Machine-learning estimates, not calculations

At the ML-estimated r²SCAN+rVV10 level, antimony trisulfide (100) covered by V3Sb(110) (remark: this method failed a lab check: work of separation) shows a W_sep of 4.02 J/m².

According to ML-estimated r²SCAN+rVV10, calcium chloride (100) covered by zirconium trialuminide (001) (remark: this method failed a lab check: work of separation) has a W_sep of 0.47 J/m².

According to ML-estimated r²SCAN+rVV10, the FeB-structured titanium monosilicide (110)/Al3Sc(111) interface (remark: this method has passed no lab check, and failed one on pairs that react) has a W_sep of 2.29 J/m².

At the ML-estimated r²SCAN+rVV10 level, the lithiophosphate-structured lithium phosphate (110)/silver(001) interface (remark: this method failed a lab check: a work of adhesion's change between two substrates) shows a W_sep of 0.45 J/m².

At the ML-estimated r²SCAN+rVV10 level, magnesium fluoride (100) covered by LaRh(001) (remark: this method failed a lab check: work of separation) shows a W_sep of 0.56 J/m².

At the ML-estimated r²SCAN+rVV10 level, palladium(110) covered by ditantalum boride (101) shows a W_sep of 6.15 J/m².

At the ML-estimated r²SCAN+rVV10 level, the rock salt-structured sodium chloride (110)/tungsten(110) interface (remark: this method failed a lab check: a work of adhesion's change between two substrates) shows a W_sep of 0.64 J/m².

At the ML-estimated r²SCAN+rVV10 level, thulium oxyiodide (001) covered by NbIr3(100) (remark: this method failed a lab check: work of separation) shows a W_sep of 1.12 J/m².

According to ML-estimated r²SCAN+rVV10, Fm-3m Rh2P(100) on Im-3m Cr(100) has a W_sep of 4.96 J/m².

According to ML-estimated r²SCAN+rVV10, Cmcm CaAg(001) on I4/mmm Y2BiO2(001) has a W_sep of 1.8 J/m².

At the ML-estimated r²SCAN+rVV10 level, PdHg(101) covered by yttrium hexaboride (111) shows a W_sep of 1.95 J/m².

At the ML-estimated r²SCAN+rVV10 level, niobium triselenide (10-1) covered by nickel germanide (001) shows a W_sep of 0.77 J/m².